Estimates, from a fitted model

ML-estimated refractive index
NaCrTe2S8, 2.85
CoCa5Ge6O18 (P-1, no. 2), 1.75
Cr2K6O9, 1.73
CaNa2GeO4, 1.64
Gd2TeO4, 2.16
Tl2Ca2S3O12, 1.67
AgP3H2O9, 1.62
ClH5CS3, 1.83
Be0.7Zn0.3Se, 2.41
PrBO3, 1.87
AlSrBaF7, 1.45
NaIn3Cr2O14H6, 1.86
YNaRb2Br6, 1.68
O2H8SnCl6, 1.66
Be7B5Ni3O16F3, 1.64
Ag3YbI6O18, 1.99